Properties predicted by machine learning for possibly hypothetical materials (not simulated directly)

Calculations on a (110)-oriented tetragonal Zr2Pt surface [No. 139] with ML-r2SCAN+rVV10 yield a workfunction of 3.8 eV.
With ML-hybrid DFT (HSE06), we obtain for cubic LiZrTcBi [No. 216] an estimated VBM–CBM gap of 0.2 eV.
Calculations on orthorhombic Pr2MnCo2 [No. 64] with ML-DFT (r2SCAN) yield a bulk modulus B of 65 GPa.
With ML-hybrid DFT (HSE06), we obtain for Tm on Na's site in NaScS2 [R-3m] (remark: further charges may be stable; 4f levels left out) an ε(0/+) − Ev of 2.7 eV.
Calculations on monoclinic ScPSe4 [No. 12] with ML-r2SCAN+rVV10 yield a hole effective mass mh* of 1.1 mₑ.
Calculations on the CuAu(101)–WO3(010) (monoclinic tungsten trioxide structure) interface with ML-r2SCAN+rVV10 with HSE06 band edges yield a barrier height ΦBn of 0.1 eV.
Calculations on the Cu–Ga exchange defect in rhombohedral Cu3TlGa2O8 [No. 166] (charge: 0) with ML-r2SCAN+U yield an antisite pair formation energy (nearby sites) of 0.5 eV.
With ML-r2SCAN+U, we obtain for orthorhombic Li2FeF5 [No. 20] (T = 300 K) a monoisotopic lattice thermal conductivity of 2.2 W/m·K.
With ML-DFT (r2SCAN), we obtain for tetragonal LiTaTeO6 [No. 102] an electronic part of the relative permittivity (εel) of 4.2.
Calculations on trigonal ZrCaAsN [No. 156] with ML-r2SCANh yield an estimated VBM–CBM gap of 0.5 eV.
With ML-r2SCAN+rVV10 with HSE06 band edges, we obtain for an arsenic vacancy defect in trigonal SrMg2As2 [No. 164] (in the growth environment that most promotes this defect) (remark: further charges may be stable) a midgap formation energy of 1.1 eV.
With ML-hybrid DFT (HSE06), we obtain for tetragonal Na2NiO2 [No. 139] an electronic part of the relative permittivity (εel) of 2.9.
Calculations on Sr2InAlO5 [Cmc21] with ML-DFT (r2SCAN) yield an electronic part of the relative permittivity (εel) of 3.6.
With ML-r2SCAN+rVV10, we obtain for Pnma BaI2(001) on Fm-3m ScSe(100) (remark: this method failed a lab check) a work of separation of 0.5 J/m^2.
Calculations on triclinic Ni5ScP2 [No. 2] with ML-DFT (r2SCAN) yield a plasma frequency ωp of 2.6 eV.
Calculations on amorphous In36Ge35Mo29 oxide with ML-r2SCAN with HSE06's shift (remark: a learned potential made the glass; this method failed a lab check) yield an estimated Tauc optical gap of 3.9 eV.